Crystal & Functional & Remark & Young modulus [GPa] \\
\hline
a-Nb$_{45}$Sb$_{34}$Se$_{21}$ & ML-r²SCAN+rVV10 & a learned potential made the glass & 67 \\